Surrogate-model predictions

When substitutional Cl on the F sublattice diffusing with a F vacancy in charge state +1 in CaF2 (fluorite-type) is calculated with estimated r2SCAN, the hopping barrier for long-range diffusion is 1.63 eV.

We ran ML-predicted HSE06 on Li replacing a W atom next to a Sn atom occupying a W site in bulk 2H-WS2 (remark: shallow levels aren't counted) and found that its -1/-2 thermodynamic level (from VBM) is 0.58 eV.

When the N_O-Cu_i complex in rock-salt MgO is calculated with surrogate HSE06, the binding energy (positive if they attract) (N_O(0) + Cu_i(+2) → N_O–Cu_i(+2)) is 0.65 eV.

We ran ML-HSE06 on the F_i-Ni_i pair in β-Ga2O3 (C2/m) and found that its binding energy of the 0 complex is 0.7 eV.

When substitutional Sc on the Zn site immediately neighbouring one Re atom in place of a host Zn atom in wurtzite ZnO is calculated with ML-estimated HSE06, the binding energy at E_F = the conduction band's bottom is -0.35 eV.

When Au_Ti–V_Ti pair in TiC (rock-salt) is calculated with ML-estimated r2SCAN, the migration barrier is 5.13 eV.

We ran ML-estimated HSE06 on a nearest-neighbor pair of iron substituting for aluminum and beryllium substituting for aluminum in wurtzite AlN (remark: shallow levels aren't counted) and found that its position of the -1/-2 level above the VBM is 3.94 eV.

When Lu in interstitial configuration, q = +1 in Al2O3 (R-3c) (corundum) is calculated with ML-estimated r2SCAN, the migration energy is 2.54 eV.

When an extra, interstitial carbon atom next to a C_i interstitial in anatase TiO2 is calculated with ML-HSE06 (remark: shallow levels aren't counted), the thermodynamic charge transition level (+2/0) from the valence band is 3.21 eV.

When interstitial Cr beside an extra, interstitial C atom in silicon is calculated with ML-estimated HSE06, the binding energy (positive if they attract) (C_i(0) + Cr_i(+1) → C_i–Cr_i(+1)) is 1.31 eV.

We ran estimated HSE06 on In on Al's site next to interstitial Ni in rhombohedral LaAlO3 (R-3c) and found that its equilibrium binding energy at mid-gap is 0.11 eV.

When the +4 state of C(i) in BeO (P63mc) (wurtzite) is calculated with ML-r2SCAN, the rate-limiting migration barrier is 2.67 eV.

We ran surrogate HSE06 on a nearest-neighbor pair of a Te_C substitution and As at a C site in diamond (C) (remark: shallow levels aren't counted) and found that its energy of the 0/-1 transition below the conduction band bottom is 0.7 eV.

When the Mg_Si-Mg_Si complex in sinoite (Si2N2O) is calculated with estimated HSE06, the complex binding energy, Mg_Si(0) + Mg_Si(+1) → Mg_Si–Mg_Si(+1) is 1.92 eV.

When a single F atom replacing As adjacent to the H interstitial in zinc-blende GaAs (F-43m) is calculated with estimated HSE06 (remark: shallow levels aren't counted), the position of the +1/-1 level above the VBM is 1.13 eV.

We ran surrogate HSE06 on a complex of Be in place of one B atom and substitutional Ga on the B sublattice in bulk hexagonal BN and found that its binding energy (positive if they attract) (Fermi level at the conduction band's bottom) is -0.77 eV.

When the Na_Ge-Sn_Ge pair in germanium is calculated with surrogate HSE06 (remark: shallow levels aren't counted), the (0/-1) level measured from the valence band maximum is 0.03 eV.

When I at an O site next to a Fe_i interstitial in litharge-type SnO is calculated with ML-predicted HSE06, the energy released by the reaction I_O(+1) + Fe_i(+1) → I_O–Fe_i(+2) is -0.2 eV.

We ran estimated HSE06 on the Mo_Si-O_i pair in 4H-SiC (remark: shallow levels aren't counted) and found that its position of the -1/-2 level above the VBM is 2.51 eV.

When the Si_Mo-Ti_Mo pair in 2H-MoS2 (P63/mmc) is calculated with surrogate HSE06, the pair binding energy (Si_Mo(0) + Ti_Mo(-1) → Si_Mo–Ti_Mo(-1)) is 0.33 eV.

When the Sn_Zr-H_i complex in monoclinic ZrO2 is calculated with ML-predicted HSE06, the binding energy (Fermi level at the host's own trapped hole's level) is 0 eV.

When a nearest-neighbor pair of Sr on the In site and Al replacing a Ga atom in crystalline InGaZnO4, with Ga and Zn ordered in rows is calculated with ML-estimated HSE06 (remark: shallow levels aren't counted), the location of ε(+1/0) above the valence band edge is 0.21 eV.

We ran surrogate HSE06 on calcium replacing a germanium atom next to silicon in place of one germanium atom in rutile GeO2 and found that its defect-pair binding energy for Ca_Ge(0) + Si_Ge(0) → Ca_Ge–Si_Ge(0) is 0.46 eV.

When the F_O-Li_In pair in bixbyite In2O3 is calculated with ML-estimated HSE06 (remark: shallow levels aren't counted), the energy of the +1/0 transition above the valence band top is 0.72 eV.

We ran ML-predicted HSE06 on the N_As substitutional defect paired with interstitial F at nearest-neighbour distance in zinc-blende AlAs (F-43m) (remark: shallow levels aren't counted) and found that its +1/-1 thermodynamic level (from VBM) is 0.7 eV.

We ran ML-predicted HSE06 on the nearest-neighbour configuration of interstitial Fe and one As atom in place of a host Te atom in zinc-blende CdTe (remark: shallow levels aren't counted) and found that its location of ε(+1/0) above the valence band edge is 0.77 eV.

When the +3 state of F_P–V_P pair in GaP (F-43m) (zinc-blende) is calculated with ML-HSE06, the long-range migration barrier is 2.69 eV.

We ran ML-estimated HSE06 on a complex of one Ge atom in place of a host Sc atom and the Li_Sc substitutional defect at nearest-neighbour separation in cubic Sc2O3 (Ia-3) and found that its binding energy (positive if they attract) (Ge_Sc(+1) + Li_Sc(0) → Ge_Sc–Li_Sc(+1)) is 0.63 eV.

We ran surrogate HSE06 on Sc at a site normally held by Zn next to substitutional P on the Te site in zinc-blende ZnTe and found that its complex binding energy for total charge 0 is 0.62 eV.

When Sc on In's site next to Zn on In's site in zinc-blende InP is calculated with ML-HSE06, the pair binding energy for a Fermi level at mid-gap is -0.01 eV.

We ran ML-estimated HSE06 on a complex of Sc at a Hf site and interstitial Cu in HfO2 (Pca21) and found that its pair binding energy at total charge +2 is 0.77 eV.

When the As-on-Hf substitution as a nearest neighbour of a single Mo atom replacing Si in hafnon (HfSiO4) is calculated with ML-HSE06, the binding energy, neutral complex from neutral partners is 1.67 eV.